These calculated values have been blurred a little, so none is exact

LaAlO₃ (R-3c), migration of the Cl_O–V_O pair, rhombohedral, charge state +1 by approximate HSE06 (remark: The final single points moved r2SCAN's barrier by +0.20 eV, so it depends on the k-points, or on which electronic state a run finds) → migration energy along at least the [1 1 0] direction 3.36 eV
La₂O₃ (P-3m1), C hopping between interstitial positions, hexagonal, charge state -2 by approximate r2SCAN → barrier to migration along the (0 0 1) plane 2.14 eV
YOF (R-3m), Fe hopping between interstitial positions, rhombohedral, charge state +1, unpaired electrons: 3 by approximate HSE06 → barrier to migration along the (0 0 1) plane 2.23 eV
WSe₂ (P6₃/mmc), Zn hopping between interstitial positions, bulk 2H, charge state 0 by approximate r2SCAN → barrier to migration along the (0 0 1) plane 0.91 eV
HfSiO₄ (I4₁/amd), In hopping between interstitial positions, zircon-type, charge state +1 by approximate r2SCAN → Em along [0 0 1] 0.6 eV
BN (F-43m), Cl hopping between interstitial positions, zinc-blende, charge state +1 by approximate r2SCAN → migration barrier for 3D percolation 3.17 eV
AlAs (F-43m), Zr hopping between interstitial positions, zinc-blende, charge state +1, unpaired electrons: 3 by approximate HSE06 (remark: If the spin changes on the way, to 1 unpaired electrons, the barrier in r2SCAN could be as low as 1.82 eV) → migration barrier for 3D percolation 2.02 eV
CdTe (F-43m), migration of the Cl_Te–V_Te pair, zinc-blende, charge state +3 by approximate HSE06 (remark: The guest and the vacancy have formal charges of one sign, so they may repel, and be kept together only by the definition; The lowest form's or the saddle's largest moves, in the smaller cell and then in HSE06, add up to over 0.8 Å, so HSE06's value is less sure) → migration barrier for 3D percolation 0.91 eV
Al₂O₃ (C2/m), migration of the In_Al–V_Al pair, θ-phase, charge state -3 by approximate HSE06 → Em along [0 1 0] 2.15 eV
Sc₂O₃ (Ia-3), migration of the La_Sc–V_Sc pair, bixbyite, charge state -3 by approximate r2SCAN → migration barrier for 3D percolation 2.76 eV
MoS₂ (P6₃/mmc), Sn hopping between interstitial positions, bulk 2H, charge state 0, unpaired electrons: 2 by approximate r2SCAN (remark: r2SCAN's barrier changed by -0.24 eV from the smaller supercell to the larger, so it may not be converged in the cell's size; In r2SCAN, at the lowest form, 2.0 electrons are in levels that lie above the host's conduction edge or under 0.15 eV below it, so they may be the host's, and the defect may not hold this charge there; In r2SCAN, at the highest saddle, 1.0 electrons are in levels that lie above the host's conduction edge or under 0.15 eV below it, so they may be the host's, and the defect may not hold this charge there; If the spin changes on the way, to 0 unpaired electrons, the barrier in r2SCAN could be as low as 0.82 eV) → barrier to migration along the (0 0 1) plane 1.18 eV
Cu₂O (Pn-3m), In hopping between interstitial positions, cuprite, charge state +1 by approximate HSE06 → migration barrier for 3D percolation 0.04 eV